Machine-learning estimates for real and hypothetical materials (not first-principles results):

ML-r2SCAN+rVV10 with HSE06 band edges run on C7H6Cl4N2O2 [Cc], B on C's site, in the growth that favours it most (remark: further charges may be stable) finished: defect formation energy with E_F halfway between the VBM and CBM = 2.40 eV
ML-r2SCAN+U run on VZn7Ni7Ge7O30 [C2/c] finished: hole effective mass m_h* = 14.2 mₑ
ML-r2SCAN run on CaB2C2(112) surface [P4/mbm] finished: work function Φ = 2.91 eV
ML-DD-r2SCANH with spin-orbit coupling run on SnAs2O6 [P-31m] finished: estimated energy band gap = 3.71 eV
ML-r2SCAN run on SnAg2TeO6 [C2/m] finished: α_V/3 at 300 K = 7.5 10⁻⁶/K
ML-r2SCAN+rVV10 run on Ag2Ta2SrBaS8 [P-4] finished: hole effective mass m_h* = 1.35 mₑ
ML-r2SCAN+rVV10 run on ordered In0.5Sc0.5N(11-20) surface [P3m1] finished: valence band maximum below the vacuum level = 4.65 eV
ML-r2SCAN run on Sr2Ba2P2S [I-42d] finished: estimated energy band gap = 1.50 eV
ML-r2SCAN run on PdNa2O2 [C2/m], neutral oxygen monovacancy (VO), μ_O at the O-rich limit finished: E_form = 3.11 eV
ML-r2SCAN run on TaYSb2O7(011) surface [C2221] finished: valence band maximum below the vacuum level = 6.06 eV
ML-r2SCAN+rVV10 run on NiAl(110)/PtSi(011) interface (remark: this method failed a lab check) finished: ideal work of separation (W_sep) = 2.53 J/m2
ML-r2SCAN with hybrid band edges run on amorphous Y0.6Al0.4O1.5 on Si (remark: a learned potential made the glass; this method failed a lab check) finished: electron tunneling barrier = 1.78 eV
ML-r2SCAN+U run on Sr2Gd2Co4O11 [Cm] finished: bulk modulus = 156 GPa
ML-HSE06 on a learned potential's paths run on ScSbO4 [P2/c], V_O migration, ion charge: -2, path: the easiest finished: diffusion energy barrier = 1.20 eV
ML-r2SCAN+rVV10 with HSE06 band edges run on tetragonal MgGeP2(001)/hexagonal Li3N(10-10) interface finished: valence band discontinuity ΔE_v (positive if higher in MgGeP2) = 0.10 eV
ML-r2SCAN run on Hf2GePd2(301) surface [P4/mbm] finished: surface energy per unit area = 1.71 J/m2